TaC(100)/SnS monolayer contact | ML-r2SCAN+rVV10 | unrelaxed work of adhesion 0.8 J/m^2
BPt13Rh3Y10 in Immm | ML-r2SCAN meta-GGA | estimated band gap Eg 0.0 eV
FrO3Pd2 in R-3m, (11-20) surface, from the bulk band edges | ML-HSE06 hybrid DFT | ionization potential (IP) 4.9 eV
Bi4Si3O12(110) (I-43d)/TaRu(110) (P4/mmm) interface, lattice match 4 | ML-r2SCAN+rVV10 (remark: this method failed a lab check) | ideal work of separation (W_sep) 2.8 J/m^2